Estimated by a model fitted to DFT

formula & space group & system & theory & result \\
\hline
sphalerite zinc(II) selenide & - & Co$_{\mathrm{i}}$–C$_{\mathrm{Zn}}$ & ML-estimated HSE06 hybrid DFT & binding energy of the complex (positive if bound) for C$_{\mathrm{Zn}}$′′ + Co$_{\mathrm{i}}^{•}$ ⇌ (C$_{\mathrm{Zn}}$–Co$_{\mathrm{i}}$)′ 1.98 eV \\
alpha-Al2O3 & R-3c & Li on Al's site next to Li on Al's site & surrogate HSE06 hybrid DFT & binding energy of the complex (positive if bound) for Li$_{\mathrm{Al}}$′′ + Li$_{\mathrm{Al}}$′ ⇌ (Li$_{\mathrm{Al}}$–Li$_{\mathrm{Al}}$)′′′ -0.28 eV \\